Estimates for ideal, clean interfaces

* orthorhombic PtSi (011)/orthorhombic HfSi₂ (001) interface: surrogate r2SCAN+rVV10 ideal work of separation (W_sep) 2.2 J/m2
* hcp Os (0001)/monoclinic Nb₂Se (100) interface: surrogate r2SCAN+rVV10 ideal work of separation (W_sep) 3.3 J/m2
* monoclinic CuAl (001)/orthorhombic ZrSi (010) interface: surrogate r2SCAN+rVV10 ideal work of separation (W_sep) 2.8 J/m2
* hexagonal Li₃P (101̄0)/rhombohedral SnSb₂Te₄ (0001) interface: surrogate r2SCAN+rVV10 ideal work of separation (W_sep) 0.4 J/m2
* orthorhombic IrGe (001)/bcc Mo (110) interface: surrogate r2SCAN+rVV10 ideal work of separation (W_sep) 4.3 J/m2
* monoclinic Nb₆C₅ (021)/hexagonal Re (101̄0) interface: surrogate r2SCAN+rVV10 ideal work of separation (W_sep) 5.1 J/m2
* rhombohedral NaInSe₂ (112̄0)/cubic TiNiSn (110) interface: surrogate r2SCAN+rVV10 ideal work of separation (W_sep) 2.2 J/m2
* bcc W (110)/cubic MgSe₂ (100) interface: surrogate r2SCAN+rVV10 (remark: this method failed a lab check: work of separation) ideal work of separation (W_sep) 2.6 J/m2
* α-Ti₃AlC₂ (0001)/hexagonal Zn (0001) interface: surrogate r2SCAN+rVV10 ideal work of separation (W_sep) 3.2 J/m2
* Mo (110) in contact with Pb-terminated PbTiO₃ (100): surrogate r2SCAN+rVV10 (remark: this method failed a lab check: a work of adhesion's change between two substrates) separation work 1.2 J/m2
* orthorhombic SrRuO₃ (010)/orthorhombic AlInN₂ (100) [wurtzite (11-20)] interface: surrogate r2SCAN+rVV10 (remark: this method failed a lab check: work of separation) ideal work of separation (W_sep) 3.4 J/m2
* orthorhombic Fe₃Al₂Si₄ (010)/cubic Pd₃Sn (111) interface: surrogate r2SCAN+rVV10 ideal work of separation (W_sep) 3 J/m2
* WC-type ZrTe (101̄1)/SiO₂ (001) (P4₁2₁2) interface: surrogate r2SCAN+rVV10 (remark: this method failed a lab check: work of separation) ideal work of separation (W_sep) 2.2 J/m2
* Al (001) in contact with ReO₃ (110): surrogate r2SCAN+rVV10 (remark: this method has passed no lab check, and failed one on pairs that react) separation work 1.6 J/m2
* tetragonal Hf₂Si (001)/NaCl-type ThGe (100) interface: surrogate r2SCAN+rVV10 ideal work of separation (W_sep) 3.1 J/m2
* tetragonal Ti₅Se₄ (110)/hexagonal Ta₂AlC (0001) interface: surrogate r2SCAN+rVV10 ideal work of separation (W_sep) 2.4 J/m2